Approximate values: calculated results with some random noise added.

Q: What is the approximate HSE06 hybrid DFT binding energy of the complex (E$_{F}$ at midgap, energy released on pairing) for substitutional Ti on the Mg site paired with substitutional Sc on the Mg site in rock-salt MgO? A: about -0.4 eV.
The approximate r2SCAN meta-GGA interface segregation energy with respect to a bulk-like site in GaAs for the B-on-Ga or B-on-In substitutional defect at the interface of In$_{0.25}$Ga$_{0.75}$As on (001) GaAs (impurity sheet density 1.56×10¹⁴ cm⁻²) is -0.02 eV.
Our approximate r2SCAN meta-GGA estimate of the 3D migration energy E$_{m}$ (upper bound) for Co migration by the interstitial mechanism in Al2O3 (R-3c, corundum, charge +1, unpaired electrons: 2) is about 3.59 eV.
Note that the approximate r2SCAN+rVV10 with HSE06 band edges conduction band offset of the top layer with respect to the bottom layer for a vertical MoTeS/WTeS heterostructure of monolayers is about -0.30 eV.
Density functional theory with approximate r2SCAN (Ansatz, on VASP's structure) puts the E$_{seg}$ relative to the bulk for the Se-for-Si substitution at plane 5, site 8 (4-fold coordinated by Si) in wide sample 1 of the a-Ti$_{0.50}$Si$_{0.50}$-on-Si contact at -0.41 eV.
The migration barrier in the (0 0 1) plane obtained with approximate HSE06 hybrid DFT for Pd migration by the interstitial mechanism in Al2O3 (R-3c, corundum, charge 0) is about 1.34 eV.
Next is ε-GaSe(0001)/ScN(100), where approximate r2SCAN+rVV10 with HSE06 band edges puts the valence band offset of the film with respect to the substrate at about -1.25 eV.
Using approximate r2SCAN meta-GGA, we find that the 3D migration energy E$_{m}$ (upper bound) for Ge migration by the interstitial mechanism in SnO (P4/nmm, tetragonal, charge +2) is about 1.43 eV.
The entry for Vac$_{Ta}$-mediated Si$_{Ta}$ diffusion in cubic Ta (Im-3m, cubic, bcc) records the approximate r2SCAN meta-GGA Q (diffusion) as about 3.6 eV.
Here the work of separation without relaxation for single-layer Bi$_{2}$Se$_{3}$ contacted by Pt(111) is given by approximate r2SCAN+rVV10 as 1.60 J/m^2.
With exchange and correlation described by approximate r2SCAN meta-GGA, the ΔE$_{seg}$ (deepest site) for cadmium in gold at 850 K is -0.3 eV.
For substitutional N on the P site paired with substitutional Mg on the Ga site in 3C-GaP, the approximate HSE06 hybrid DFT binding energy of the complex (neutral defects, energy released on pairing) is about 0.24 eV.
For scandium in platinum at 500 K, the ΔE$_{seg}$ (deepest site) at the approximate r2SCAN meta-GGA level of theory is 0.07 eV.
Entry for the Bi-on-As or Bi-on-P substitutional defect at the interface of In$_{0.5}$Ga$_{0.5}$P on (001) GaAs (impurity sheet density 1.56×10¹⁴ cm⁻²): approximate r2SCAN meta-GGA interface segregation energy with respect to a bulk-like site in GaAs = about 0.0 eV.
